amorphous As69Se31 by an ML model of a learned potential => density ρ 4.4 g cm⁻³
triclinic CaAsO4·H2O in No. 2 by ML-r²SCAN (remark: without LO-TO splitting) => highest-frequency Γ mode without LO–TO splitting 3775 1/cm
rhombohedral Sc3Ni14Pd15Au16 in No. 160 by ML-r2SCAN, quasi-harmonic to first order => mean linear thermal expansion coefficient at 300 K from r2SCAN 14 ppm/K
film of Pt3Mn on amorphous alumina by ML-r²SCAN (remark: a learned potential made the glass) => unrelaxed work of separation 1.4 J m⁻²